Estimated by a model fitted to DFT

| Compound | Method | Remark | Work of separation [J/m²] |
|---|---|---|---|
| orthorhombic Mg2SiO4 (101)/hexagonal CuScO2 (11-20) interface | ML-predicted r²SCAN+rVV10 | - | 2.13 |
| cubic PrCd (110)/hexagonal MoC (11-20) interface | ML-predicted r²SCAN+rVV10 | - | 2.86 |
| monoclinic NbTe2 (20-1)/cubic ZrIr3 (111) interface | ML-predicted r²SCAN+rVV10 | - | 1.89 |
| tetragonal Ga2AsP (100) [zincblende (110)]/cubic AlSb (110) interface | ML-predicted r²SCAN+rVV10 | - | 0.86 |
| cubic SrO (100)/tetragonal K2MgH4 (001) interface | ML-predicted r²SCAN+rVV10 | - | 0.27 |
| tetragonal Pt2Si (101)/cubic Ge (100) interface | ML-predicted r²SCAN+rVV10 | this method failed a lab check: work of separation | 2.41 |
| TaN (10-10) [P-62m]/monoclinic TaSe3 (10-1) interface | ML-predicted r²SCAN+rVV10 | - | 1.48 |
| cubic TmAu (110)/hexagonal BaAgP (10-10) interface | ML-predicted r²SCAN+rVV10 | this method failed a lab check: work of separation | 1.31 |
| interface between Pb (111) and LaGaO3 (120) | ML-predicted r²SCAN+rVV10 | this method failed a lab check: a work of adhesion's change between two substrates | 0.65 |
| orthorhombic HfSi (110)/orthorhombic IrGe (001) interface | ML-predicted r²SCAN+rVV10 | - | 3.15 |
| cubic HoRh (110)/cubic SrPd2 (111) interface | ML-predicted r²SCAN+rVV10 | - | 2.14 |
| interface between V (110) and Ti-terminated CaTiO3 (010) | ML-predicted r²SCAN+rVV10 | this method failed a lab check: a work of adhesion's change between two substrates | 2.82 |
| tetragonal TiAl (001)/tetragonal CaCrO4 (101) interface | ML-predicted r²SCAN+rVV10 | this method failed a lab check: work of separation | 3.55 |
| cubic Ca (100)/hexagonal Pt2Si3 (10-10) interface | ML-predicted r²SCAN+rVV10 | - | 2.57 |
| Fm-3m Al(110) on Fm-3m ScS(100) | ML-predicted r²SCAN+rVV10 | - | 0.93 |
| Fm-3m Ag(110) on Cmcm BaCu4S3(011) | ML-predicted r²SCAN+rVV10 | this method failed a lab check: work of separation | 1.14 |